Machine-learning estimates, not calculations

## GaP (F-43m), interstitial Br, q = +1, zinc-blende
ML-estimated r2SCAN results
migration barrier: 1.09 eV

## InGaZnO4 (P2/m), Na-on-In substitution in the first coordination shell of Sr on the Ga sublattice, an ordered alloy
ML-HSE06 results
binding energy in the neutral charge state: 0.91 eV

## θ-Al2O3 (C2/m), Si on O's site next to interstitial Co
ML-HSE06 results
energy released by the reaction Si_O(0) + Co_i(+1) → Si_O–Co_i(+1): 1.21 eV

## bixbyite In2O3 (Ia-3), complex of Si replacing an O atom and Sn replacing an In atom
ML-predicted HSE06 results
remark: shallow levels aren't counted
transition level for +1/0 relative to the VBM: 1.96 eV

## rutile GeO2 (P42/mnm), Br_O substitution paired with F in place of one O atom
ML-HSE06 results
remark: shallow levels aren't counted
+2/0 thermodynamic level (from VBM): 3.64 eV

## Si, interstitial C atom in charge state +2, diamond-cubic
ML-HSE06 results
long-range migration barrier: 0.91 eV

## diamond, complex of F on the C site and an extra, interstitial C atom
surrogate HSE06 results
binding energy (positive if they attract) (Fermi level at the valence band's top): 4.01 eV

## monoclinic ZrO2, one C atom in an interstitial position in the first coordination shell of a vacancy on the Zr sublattice
ML-predicted HSE06 results
pair binding energy for a Fermi level at the host's own trapped hole's level: 1.33 eV

## hexagonal La2O3, C_La-Ni_La pair
surrogate HSE06 results
defect-pair binding energy for C_La(+1) + Ni_La(0) → C_La–Ni_La(+1): 0.74 eV

## rutile SnO2, substitutional N on the O site with Si on the Sn sublattice as its nearest neighbour
ML-estimated HSE06 results
remark: shallow levels aren't counted
+4/+3 level, VBM-referenced: 0.82 eV

## MoS2 (P63/mmc), +1 state of diffusing Ni interstitials, bulk 2H
ML-predicted HSE06 results
migration energy: 0.71 eV

## wurtzite GaN, 1NN complex of Si at a site normally held by Ga with the Be_i defect
ML-predicted HSE06 results
remark: shallow levels aren't counted
(+3/+1) level measured from the valence band maximum: 2.81 eV

## β-Ga2O3, one C atom in place of a host O atom immediately neighbouring F at an interstitial site
ML-HSE06 results
stabilization energy of the pair in C_O(0) + F_i(-1) → C_O–F_i(-1): 0.61 eV

## rhombohedral LaAlO3, C on Al's site next to Sb on La's site
ML-estimated HSE06 results
pair binding energy at total charge +4: 0.29 eV

## monoclinic HfO2 (P21/c), nitrogen substituting for oxygen paired with selenium replacing an oxygen atom
ML-predicted HSE06 results
remark: shallow levels aren't counted
ε(+5/+3) − E_V: 1.17 eV

## ZrSiO4 (I41/amd), mobile interstitial Ge in charge state 0, zircon-type
ML-predicted r2SCAN results
migration barrier: 0.45 eV